Estimates from a network trained on simulations for known or invented materials.

When the (Ti_Sn + Sn_Ti) defect complex in TiSn$_2$ (Fddd, No. 70) (charge: 0) is calculated with ML-r²SCAN, the energy to exchange two nearby atoms is 2.26 eV.
When the (Al_Y + Y_Al) defect complex in YAl$_3$N$_4$ (P-43m, No. 215) (charge: 0) is calculated with ML-r²SCAN, the energy to exchange two nearby atoms is -1.01 eV.
When the (O_S + S_O) defect complex in Sb$_3$O$_2$S$_3$ (I4/mmm, No. 139) (charge: 0) is calculated with ML-r2SCAN+rVV10, the energy to exchange two nearby atoms is 1.28 eV.
When the (Nb_Sn + Sn_Nb) defect complex in Nb$_2$SnN (P6$_3$/mmc, No. 194) (charge: 0) is calculated with ML-r²SCAN, the energy to exchange two nearby atoms is 3.39 eV.